Properties predicted by machine learning for possibly hypothetical materials (not first-principles results)

Calculations on cubic VMnHfIr intermetallic (F-43m) with ML-r²SCAN yield a plasma frequency ωp of 3.40 eV. With ML-r²SCAN, we obtain for MgAu5Al (P4/mmm) a plasma frequency ωp of 7.56 eV.